{"formula": "ML MoS₂/NiAl(110) interface", "xc": "ML-r2SCAN+rVV10", "unrelaxed interfacial cleavage energy [J m-2]": 0.8}
{"formula": "ML Sb₂Te₃/Pd(111) interface", "xc": "ML-r2SCAN+rVV10", "unrelaxed interfacial cleavage energy [J m-2]": 1.9}
{"formula": "ML ZrS₂/Rh(111) interface", "xc": "ML-r2SCAN+rVV10", "unrelaxed interfacial cleavage energy [J m-2]": 1.9}
{"formula": "ML arsenene/IrO₂(110) interface", "xc": "ML-r2SCAN+rVV10", "unrelaxed interfacial cleavage energy [J m-2]": 2.1}
{"formula": "ML MoSe₂/CoSi₂(110) interface", "xc": "ML-r2SCAN+rVV10", "unrelaxed interfacial cleavage energy [J m-2]": 0.7}
{"formula": "ML ZrNCl/Ru(101̄0) interface", "xc": "ML-r2SCAN+rVV10", "unrelaxed interfacial cleavage energy [J m-2]": 0.6}
{"formula": "monolayer Bi2Se3 on Cd(0001)", "xc": "ML-r2SCAN+rVV10", "unrelaxed interfacial cleavage energy [J m-2]": 0.5}
{"formula": "ML SnO/TiSe₂ interface", "xc": "ML-r2SCAN+rVV10", "unrelaxed interfacial cleavage energy [J m-2]": 0.2}
{"formula": "ML Sb₂Te₃/IrO₂(110) interface", "xc": "ML-r2SCAN+rVV10", "unrelaxed interfacial cleavage energy [J m-2]": 1.4}
{"formula": "ML BiOBr/V(110) interface", "xc": "ML-r2SCAN+rVV10", "unrelaxed interfacial cleavage energy [J m-2]": 1.1}
{"formula": "ML PbI₂/Zn(101̄0) interface", "xc": "ML-r2SCAN+rVV10", "unrelaxed interfacial cleavage energy [J m-2]": 0.3}
{"formula": "monolayer Bi2Se3 on graphite", "xc": "ML-r2SCAN+rVV10", "unrelaxed interfacial cleavage energy [J m-2]": 0.3}